Estimates for ideal, clean interfaces

According to ML-r2SCAN+rVV10, the ThN (111)/LaTe (100) interface has a work of separation W_sep of 1.35 J/m2.
According to ML-r2SCAN+rVV10, Li (110) deposited on TiO2-ended BaTiO3 (001) (remark: this method failed a lab check: a work of adhesion's change between two substrates) has a work of separation W_sep of 2.2 J/m2.
At the ML-r2SCAN+rVV10 level, I4/mmm In(110) on Pm-3m Ti3AlN(110) shows a work of separation W_sep of 2.99 J/m2.
At the ML-r2SCAN+rVV10 level, the rhombohedral MoS2 (0001)/LaFeO3 (100) interface shows a work of separation W_sep of 0.42 J/m2.
At the ML-r2SCAN+rVV10 level, C2/c MgGeO3(110) on Pca21 CoAsS(010) shows a work of separation W_sep of 0.42 J/m2.
According to ML-r2SCAN+rVV10, the LaNi2 (100)/CaSb2O6 (10-12) interface (remark: this method failed a lab check: work of separation) has a work of separation W_sep of 3.86 J/m2.
According to ML-r2SCAN+rVV10, Ni(111) on MgB-ended MgB2(10−14) (aluminium diboride structure) (remark: this method has passed no lab check, and failed one on pairs that react) has a work of separation W_sep of 3.34 J/m2.
At the ML-r2SCAN+rVV10 level, the BaZnOS (010)/SrN6 (011) interface shows a work of separation W_sep of 0.8 J/m2.
According to ML-r2SCAN+rVV10, the Ti8C5 (0001)/CsH (100) interface (remark: this method failed a lab check: work of separation) has a work of separation W_sep of 1.41 J/m2.
According to ML-r2SCAN+rVV10, the CrB (010)/trigonal La2O3 (01-11) interface (remark: this method failed a lab check: work of separation) has a work of separation W_sep of 1.41 J/m2.
According to ML-r2SCAN+rVV10, the Co2AlSi2 (01-11)/PbO (100) interface (remark: this method failed a lab check: work of separation) has a work of separation W_sep of 0.41 J/m2.
According to ML-r2SCAN+rVV10, RuAl (110) deposited on WSi-ended W5Si3 (110) (remark: this method has passed no lab check, and failed one on pairs that react) has a work of separation W_sep of 4.78 J/m2.